Neither calculated nor measured, every value below is a machine-learned model's estimate of what the named method would find. Some random noise has been added.

Modelling a pair of adjacent defects in Si (Fd-3m) comprising Li substituting for Si and an extra Li atom between lattice sites with ML-estimated HSE06, one finds that the binding energy (neutral pair relative to its separate neutral parts, positive if bound) is about 1.8 eV.
With ML-estimated HSE06, the pair binding energy (neutral charge states, negative if unbound) for substitutional Zr on the Ge site directly beside substitutional Al in Ge (Fd-3m) is about -0.1 eV.
For the complex formed when the S_i defect joins a dopant-vacancy complex of composition S2V in silicon, the ML-estimated HSE06 trapping energy (energy released when the neutral cluster binds one more neutral interstitial) is 4.39 eV.
The overall cluster binding energy (all species neutral, positive when more stable than the fully separated parts) obtained with ML-estimated HSE06 for a vacancy whose nearest neighbours include three Bi in Ge (Fd-3m) is about 4.63 eV.
The defect-pair binding energy that ML-estimated HSE06 assigns to Ni on the Ge sublattice as a nearest neighbour of S on a host lattice site in germanium (remark: all defects neutral) is about 1.6 eV.
Going by ML-estimated HSE06, the association energy (energy released on pairing, with all species neutral) for germanium with an interstitial Zr atom sitting right next to Hf occupying one Ge site should be 1.4 eV.
We report the ML-estimated HSE06 defect-pair binding energy for the vanadium-on-Ge substitution immediately neighbouring W on the Si sublattice in SiGe, ordered as zinc blende (the real alloy is random) (remark: all defects neutral) as about 2.2 eV.
As for interstitial Cr attached to a single ZnV defect in Ge, the neutral-interstitial binding energy with ML-estimated HSE06 comes out at 2.5 eV.
Density functional theory with ML-estimated HSE06 puts the association energy (energy released on pairing, with all species neutral) for the nearest-neighbour configuration of the Cr interstitial and Ba substituting for Ge in Ge (Fd-3m) at about 2.06 eV.
As for the complex formed when an extra C atom between lattice sites joins a complex of one vacancy and three N on adjoining lattice sites in Si (Fd-3m), the capture energy (drop in energy on adding one neutral interstitial to the neutral cluster) with ML-estimated HSE06 comes out at 1.1 eV.
The ML-estimated HSE06 functional places the neutral complex binding energy for the nearest-neighbour pair of Ti substituting for Si and a single H interstitial in Si (Fd-3m) at 1.42 eV.
The binding energy (drop in energy from two distant neutral defects to one neutral pair) obtained with ML-estimated HSE06 for an interstitial Na atom and one Mg atom in place of a host Ge atom side by side in SiGe, ordered as zinc blende (the real alloy is random) is 1.8 eV.
ML-estimated HSE06 predicts the defect binding energy (pair and separate parts all uncharged, positive means bound) for an interstitial S atom directly beside the Ru interstitial in SiGe, ordered as zinc blende (the real alloy is random) to be 0.8 eV.
If you need the binding energy (neutral pair relative to its separate neutral parts, positive if bound) for SiGe, ordered as zinc blende (the real alloy is random) containing the Co_i defect and a single Fe atom replacing Si as nearest neighbours, ML-estimated HSE06 gives 1.7 eV.
